According to ML-r2SCAN+U shifted to the HSE06 gap, RaCdCuMo2F14 (space group No. 15) has an onset of direct absorption at 10 per μm of 3.99 eV.

According to ML-r2SCAN+rVV10 shifted to the HSE06 gap, AgGaTeS (space group Cc) has an onset of direct absorption at 10 per μm of 2.73 eV.

At the ML-r2SCAN shifted to the HSE06 gap level, SrCeReH6 (space group No. 216) shows an onset of direct absorption at 10 per μm of 3.90 eV.

According to ML-r2SCAN shifted to the HSE06 gap, Cu3(ClS3)2(Cl3) (space group No. 36) has an onset of direct absorption at 10 per μm of 2.25 eV.

At the ML-r2SCAN shifted to the HSE06 gap level, Ra2PaAmO6 (space group No. 225) shows an onset of direct absorption at 10 per μm of 4.42 eV.

According to ML-r2SCAN+rVV10 shifted to the HSE06 gap, CrHfTiO7 (space group No. 31) has an onset of direct absorption at 10 per μm of 3.78 eV.

At the ML-r2SCAN+U shifted to the HSE06 gap level, Ni2MnF6 (space group No. 136) shows an onset of direct absorption at 10 per μm of 6.19 eV.

At the ML-r2SCAN+U shifted to the HSE06 gap level, Mn5Dy(PO4)6 (space group No. 1) shows an onset of direct absorption at 10 per μm of 2.60 eV.

According to ML-r2SCAN shifted to the HSE06 gap, Li4B4C4H (space group No. 8) has an onset of direct absorption at 10 per μm of 2.35 eV.

At the ML-r2SCAN+rVV10 shifted to the HSE06 gap level, RbLiBeTe2 (space group No. 119) shows an onset of direct absorption at 10 per μm of 3.81 eV.

According to ML-r2SCAN shifted to the HSE06 gap, Tc3HS4 (space group No. 12) has an onset of direct absorption at 10 per μm of 2.03 eV.

According to ML-r2SCAN+rVV10 shifted to the HSE06 gap, Ge8H8AgN3O3 (space group No. 2) has an onset of direct absorption at 10 per μm of 3.65 eV.

At the ML-r2SCAN shifted to the HSE06 gap level, SrCu3GaS4 (space group No. 154) shows an onset of direct absorption at 10 per μm of 3.23 eV.

At the ML-r2SCAN+rVV10 shifted to the HSE06 gap level, C12H13N3F2S (space group No. 2) shows an onset of direct absorption at 10 per μm of 4.24 eV.

According to ML-r2SCAN+rVV10 shifted to the HSE06 gap, CaNpBr6 (space group C2/m) has an onset of direct absorption at 10 per μm of 3.94 eV.

According to ML-r2SCAN+rVV10 shifted to the HSE06 gap, Er6PtCl10 (space group No. 2) has an onset of direct absorption at 10 per μm of 1.55 eV.

According to ML-r2SCAN+rVV10 shifted to the HSE06 gap, Rb12P2C21N3O17 (space group P21) has an onset of direct absorption at 10 per μm of 2.20 eV.

At the ML-r2SCAN+U shifted to the HSE06 gap level, Ba2SrYNi2F14 (space group No. 9) shows an onset of direct absorption at 10 per μm of 1.94 eV.

At the ML-r2SCAN shifted to the HSE06 gap level, Ba(PF6)Cl (space group No. 160) shows an onset of direct absorption at 10 per μm of 8.53 eV.

At the ML-r2SCAN+rVV10 shifted to the HSE06 gap level, PSiAsS (space group No. 156) shows an onset of direct absorption at 10 per μm of 2.99 eV.

At the ML-r2SCAN shifted to the HSE06 gap level, Rb2HgPbF6 (space group Fm-3m) shows an onset of direct absorption at 10 per μm of 4.25 eV.

According to ML-r2SCAN shifted to the HSE06 gap, RbBaCoH6 (space group No. 216) has an onset of direct absorption at 10 per μm of 5.56 eV.

At the ML-r2SCAN+rVV10 shifted to the HSE06 gap level, C2H5N4Br (space group No. 4) shows an onset of direct absorption at 10 per μm of 5.08 eV.

At the ML-r2SCAN shifted to the HSE06 gap level, NiPdTeO6 (space group No. 163) shows an onset of direct absorption at 10 per μm of 3.40 eV.

At the ML-r2SCAN+rVV10 shifted to the HSE06 gap level, K4HgAs2 (space group No. 166) shows an onset of direct absorption at 10 per μm of 2.44 eV.

According to ML-r2SCAN shifted to the HSE06 gap, Sr(OSiN)2 (space group No. 15) has an onset of direct absorption at 10 per μm of 6.74 eV.

At the ML-r2SCAN shifted to the HSE06 gap level, Ac2InAlO6 (space group No. 14) shows an onset of direct absorption at 10 per μm of 6.29 eV.

At the ML-r2SCAN+rVV10 shifted to the HSE06 gap level, ZnHI (space group No. 36) shows an onset of direct absorption at 10 per μm of 4.70 eV.

According to ML-r2SCAN+U shifted to the HSE06 gap, Sr2Co(TiO3)F5 (space group No. 14) has an onset of direct absorption at 10 per μm of 4.00 eV.

At the ML-r2SCAN+rVV10 shifted to the HSE06 gap level, Sn2GeAs4 (space group No. 82) shows an onset of direct absorption at 10 per μm of 1.68 eV.

According to ML-r2SCAN+rVV10 shifted to the HSE06 gap, NaLi3Hg4O4 (space group No. 164) has an onset of direct absorption at 10 per μm of 2.81 eV.

At the ML-r2SCAN shifted to the HSE06 gap level, ScTa7Ni8Ge8 (space group F-43m) shows an onset of direct absorption at 10 per μm of 1.64 eV.